ML estimates (not calculations)

ML-r2SCAN+U and HSE06 gives monoclinic As₂O₃ in C2/c, No. 15 a static dielectric constant of 7.3.
ML-r2SCAN+rVV10 gives triclinic H₉C₁₀N in P-1, No. 2 a shear modulus of 5.4 GPa.
ML-r2SCAN+rVV10 gives the Li₂SiO₃(100)–W(110) interface (remark: this method failed a lab check) a work of separation of 0.70 J/m².
ML-r2SCAN gives Cu dissolved in Au at 500 K a free energy of segregation to grain boundaries of -0.14 eV.